# Output of a DFT surrogate for known or invented materials (not calculations)

1. hexagonal Hf(10$\bar{1}$1)/trigonal BaMg$_{2}$P$_{2}$(0001): ML-r2SCAN+rVV10 minimum distance across the interface d$_{min}$ 2.67 Å
2. orthorhombic NdRhO$_{3}$(011)/cubic Si(100): ML-r2SCAN+rVV10 minimum distance across the interface d$_{min}$ 1.66 Å